Values estimated by a neural network for known or invented materials

With ML-r2SCAN+rVV10, we obtain for Zr$_{3}$Cu$_{2}$Te$_{4}$ [Pmmm] an Im ε$_{inter}$ at ħω = 5 eV of 10.

With ML-r2SCAN, we obtain for Sr$_{2}$NiIr$_{3}$ [R$\bar{3}$m] an Im ε$_{inter}$ at ħω = 5 eV of 5.9.

With ML-r2SCAN, we obtain for ScCrMoW$_{2}$Au$_{4}$ [P$\bar{3}$m1] an Im ε$_{inter}$ at ħω = 5 eV of 10.

Calculations on CoPdAl$_{2}$ [Cmcm] with ML-r2SCAN yield an Im ε$_{inter}$ at ħω = 5 eV of 7.6.

Calculations on HfPd$_{12}$ [P2$_{1}$/c] with ML-r2SCAN yield an Im ε$_{inter}$ at ħω = 5 eV of 6.6.

Calculations on Sc4Ni2B9Br3 [Pbam] with ML-r2SCAN yield an Im ε$_{inter}$ at ħω = 5 eV of 5.8.

With ML-r2SCAN, we obtain for Sr$_{2}$Ca$_{2}$VFeNi$_{6}$Pd$_{8}$ [P$\bar{1}$] an Im ε$_{inter}$ at ħω = 5 eV of 4.9.

With ML-r2SCAN, we obtain for Sc$_{6}$RhGe$_{5}$ [Cmmm] an Im ε$_{inter}$ at ħω = 5 eV of 10.

With ML-r2SCAN, we obtain for Sr$_{3}$Au$_{4}$ [Immm] an Im ε$_{inter}$ at ħω = 5 eV of 4.7.

Calculations on Ba$_{3}$Pd$_{2}$Ti$_{4}$ [C2/m] with ML-r2SCAN yield an Im ε$_{inter}$ at ħω = 5 eV of 4.5.

With ML-r2SCAN, we obtain for La8RuSn2 [I-4] an Im ε$_{inter}$ at ħω = 5 eV of 6.5.

With ML-r2SCAN, we obtain for ThZrPd$_{2}$Al$_{2}$ [Pmmm] an Im ε$_{inter}$ at ħω = 5 eV of 9.